crystal, space group, system, method, remark, trap level Et − Ev (0/+) [eV]
monoclinic Sc2Hf2O7, C2/m, O vacancy, ML-r²SCAN with HSE06 band edges, further charges may be stable, 4.09
tetragonal MgCdZn2Se4, I-42m, Ni replacing Cd, ML-HSE, further charges may be stable, 0.05
rhombohedral CaIn2TiO6, R3, In antisite on the Ti site, ML-HSE, further charges may be stable, 0.41
orthorhombic Ra3SrO4, Cmmm, Ra antisite on the Sr site, ML-r²SCAN with HSE06 band edges, further charges may be stable, 0.07